Estimates for ideal, clean interfaces

{"formula": "Sb(0001) on PdSi(011) (MnP structure)", "xc": "ML-r2SCAN+rVV10", "remark": "this method has passed no lab check, and failed one on pairs that react", "interfacial work of separation [J/m²]": 0.92}
{"formula": "orthorhombic Y4C5 (100)/monoclinic ZrSe3 (101) junction", "xc": "ML-r2SCAN+rVV10", "remark": "this method failed a lab check: work of separation", "interfacial work of separation [J/m²]": 2.21}
{"formula": "Fm-3m Co2MnSi(111) on I4/m Ti5Se4(100)", "xc": "ML-r2SCAN+rVV10", "interfacial work of separation [J/m²]": 2.41}
{"formula": "hexagonal LaSeF (10-10)/cubic KZnF3 (110) junction", "xc": "ML-r2SCAN+rVV10", "interfacial work of separation [J/m²]": 0.52}
{"formula": "rhombohedral Ti8C5 (0001)/tetragonal TaP (101) junction", "xc": "ML-r2SCAN+rVV10", "interfacial work of separation [J/m²]": 4.59}
{"formula": "cubic MgCu2 (110)/cubic LaCd (110) junction", "xc": "ML-r2SCAN+rVV10", "interfacial work of separation [J/m²]": 2.38}
{"formula": "cubic Co2FeSi (110)/tetragonal SmSF (001) junction", "xc": "ML-r2SCAN+rVV10", "remark": "this method failed a lab check: work of separation", "interfacial work of separation [J/m²]": 1.59}
{"formula": "hexagonal Lu (0001)/cubic NiSi2 (111) junction", "xc": "ML-r2SCAN+rVV10", "interfacial work of separation [J/m²]": 3.35}
{"formula": "Sr (111)/quartz-structured SiO2 (0001)", "xc": "ML-r2SCAN+rVV10", "remark": "this method failed a lab check: a work of adhesion's change between two substrates", "interfacial work of separation [J/m²]": 0.35}
{"formula": "tetragonal Cu2CdSiTe4 (110)/orthorhombic LaYO3 (001) junction", "xc": "ML-r2SCAN+rVV10", "interfacial work of separation [J/m²]": 0.94}
{"formula": "Ni(001) on Ni2Si(210) (Co2Si structure)", "xc": "ML-r2SCAN+rVV10", "remark": "this method has passed no lab check, and failed one on pairs that react", "interfacial work of separation [J/m²]": 4.3}
{"formula": "hexagonal Re (10-10)/orthorhombic Ga (001) junction", "xc": "ML-r2SCAN+rVV10", "interfacial work of separation [J/m²]": 3.51}
{"formula": "rhombohedral KYS2 (0001)/monoclinic AlNbO4 (001) junction", "xc": "ML-r2SCAN+rVV10", "interfacial work of separation [J/m²]": 0.29}
{"formula": "hexagonal LiPd (0001)/cubic Ir (111) junction", "xc": "ML-r2SCAN+rVV10", "interfacial work of separation [J/m²]": 4.21}
{"formula": "P42/mnm MnF2(100) on P-3m1 ZrS2(0001)", "xc": "ML-r2SCAN+rVV10", "interfacial work of separation [J/m²]": 0.27}
{"formula": "tetragonal Sr2ZnN2 (001)/GaSe (0001) [P-6m2] junction", "xc": "ML-r2SCAN+rVV10", "interfacial work of separation [J/m²]": 0.45}